ML-HSE06 + SOC gives an AlAsP (P content 25%)/Ge heterostructure on a (001) Si0.625Ge0.375 substrate (remark: this method failed a lab check) a barrier height for electrons going from AlAs0.75P0.25 to Ge of 0.3 eV.
ML-HSE06 + SOC gives InAs0.1875P0.8125/In0.5Al0.5P on In0.1875Al0.8125As(110) (remark: this method failed a lab check) a barrier height for electrons going from InAs0.1875P0.8125 to In0.5Al0.5P of 0.4 eV.